Estimates, from a fitted model

For each compound: ML-estimated lattice constant a [ångströms]; ML-estimated total thermal conductivity [W/(m K)]; ML-estimated enthalpy of formation [eV per atom]; ML-estimated volume per atom [Å³]
SrCo$_{0.7}$Ni$_{1.3}$As$_{2}$ (No. 139): 4.055, 13.4, -0.67, 18.60
Nb$_{3}$Rh$_{0.63}$Au$_{0.37}$ (No. 223): 5.249, 9.1, -0.22, 17.11
Rh$_{0.1}$Au$_{0.9}$ (No. 225): 8.23, 83, 0.03, 16.56
KScW$_{2}$O$_{8}$ (No. 164): 5.712, 2.87, -2.62, 17.16
Ag$_{0.4}$Sb$_{0.6}$ (No. 194): 4.863, 11.9, 0.02, 24.8
Zr$_{1.12}$Ni$_{0.147}$Rh$_{0.833}$As$_{0.9}$ (No. 216): 8.66, 3.22, -1.06, 17.06
H3K3Mn (P42/mnm): 7.49, 2.17, -0.19, 23.1
Sr$_{2}$RhSbO$_{6}$ (No. 87): 5.696, 3.13, -2.28, 12.55
Ba2.85Zn0.15Sc2O5Se (P4/mmm): 4.245, 2.01, -3.29, 18.12
Fe$_{2}$Hf$_{0.9}$Nb$_{0.1}$ (No. 194): 5.938, 13.2, -0.27, 14.30
MgCaPF (No. 129): 4.071, 3.96, -2.25, 18.05
Tb$_{25}$Pd$_{49}$Sn$_{33}$ (No. 187): 6.58, 13.3, -0.90, 19.89
GdTiSb (No. 139): 4.189, 8.4, -0.88, 24.0
Co$_{0.38}$Ru$_{0.62}$Si (No. 198): 4.813, 6.4, -0.55, 12.17
K$_{3}$P$_{3}$Ge$_{2}$O$_{13}$ (No. 189): 8.77, 2.64, -2.45, 12.96
Sn2Se0.04Co3S1.96 (R-3m): 5.470, 2.27, -0.37, 15.59
Hf5Ga0.159Ni0.371Sn3 (P63/mcm): 8.91, 6.9, -0.55, 21.0
AgLaCaH$_{2}$O$_{2}$ (No. 139): 4.185, 1.85, -1.85, 14.55
Ta$_{5}$C$_{6}$ (No. 193): 5.622, 25.0, -0.67, 11.10
AuCa0.9Sr0.1 (P63/mmc): 6.74, 38.6, -0.71, 25.2
Ca(SnZn)$_{2}$ (No. 139): 4.460, 28.0, -0.37, 23.0
IrAgSO$_{3}$F$_{3}$ (No. 148): 5.994, 1.20, -1.28, 13.89
V$_{2}$CuSe$_{4}$ (No. 227): 10.81, 1.39, -0.69, 19.21
SrMnTeO$_{6}$ (No. 149): 5.094, 4.30, -2.04, 13.34